Machine-learning estimates, not calculations

crystal; theory; remark; interfacial work of separation [J/m^2]
monoclinic HfSe₃ (001) with a cubic Na (100) overlayer; ML-r²SCAN+rVV10; this method failed a lab check: work of separation; 1.15
Pb (111) on a LiCl (110) substrate; ML-r²SCAN+rVV10; this method failed a lab check: a work of adhesion's change between two substrates; 0.27